Estimates for ideal, clean interfaces

{"compound": "TaN(10-11) (P-6m2)/AgAuF4(101) (I4/mcm) stack", "method": "ML-r²SCAN+rVV10", "remark": "this method failed a lab check: work of separation", "ideal work of separation (W_sep) [J/m2]": 4.7}
{"compound": "NbTe2(10-1) (C2/m)/SiO2(001) (P4_12_12) stack", "method": "ML-r²SCAN+rVV10", "remark": "this method failed a lab check: work of separation", "ideal work of separation (W_sep) [J/m2]": 1}
{"compound": "ZnF2(110) (P4_2/mnm)/CaS(100) (Fm-3m) stack", "method": "ML-r²SCAN+rVV10", "ideal work of separation (W_sep) [J/m2]": 0.8}
{"compound": "Sm(0001) (P6_3/mmc)/InTe(111) (Fm-3m) stack", "method": "ML-r²SCAN+rVV10", "ideal work of separation (W_sep) [J/m2]": 2.1}